Crystal & Space group & Theory & Remark & Result \\
\hline
CrMn5(PO4)6 & P1 & ML-r2SCAN+U & - & effective hole mass 5 m_0 \\
Cr(111)/Ba2ZrO4(001) & - & ML-r2SCAN+rVV10 & this method failed a lab check & work of interfacial separation 1.4 J/m^2 \\
La2Ge3PdAs4 & P-4m2, no. 115 & ML-r2SCAN meta-GGA & - & predicted energy band gap 0.0 eV \\
Be(0001)/B-terminated ScB2(0001) (aluminium diboride type) stack & - & ML-r2SCAN+rVV10 & this method failed a lab check & work of separation (WoS) 4.3 J/m^2 \\